Approximate values: calculated results with some random noise added.

The approximate r2SCAN (VASP, relaxed) result for the segregation energy ΔE_seg vs. bulk of S substituting for Si on the film side of the interface between Si and amorphous Ti₀.₅₀Si₀.₅₀ (sample 6, site 1, coordinated by 2 Ti and 4 Si) is -1.21 eV.
With exchange and correlation described by approximate r2SCAN, the max. E_TS over solute jumps for Sb migration by the vacancy mechanism in SiC (P63mc, 4H, on Si's site, paired with a vacancy of Si, charge +1, unpaired electrons: 2) is 5.62 eV.
Estimated CBM of antimonene relative to Mo₀.₇₅W₀.₂₅Te₂ for a vertical antimonene/Mo₀.₇₅W₀.₂₅Te₂ heterostructure of monolayers (approximate r2SCAN+rVV10 with HSE06 band edges): about 0.2 eV.
The predicted (+1/0) level relative to the valence band maximum for Y on Hf's site next to Y on Zr's site in HfZrO4 (Pc, an ordered alloy) (remark: the host may rearrange around Y_Hf–Y_Zr(+1)), using approximate HSE06, is about 0.37 eV.
Checked the approximate HSE06 metastable (+1/0) level relative to the valence band maximum for O vacancy in β-Ga2O3 (C2/m) and got about 1.91 eV.
For the W_sep for P63/mmc Co(10-10) on P63/mmc MnTe(10-12) (remark: this method failed a lab check: work of separation), the approximate r2SCAN+rVV10 value is about 1.75 J m⁻².
Modelling the (v(B)–Si(As)) defect complex in cubic BAs with approximate HSE06, one finds that the binding energy of the complex (Si(As)′ + v(B)× + h⁺ -> (Si(As)–v(B))×, positive = bound) is about 1.1 eV.
Note on vacancy-mediated germanium diffusion on the silicon sublattice in CoSi₂ (No. 225, fluorite-type): E_mig for 3D diffusion with approximate r2SCAN is 1.3 eV.
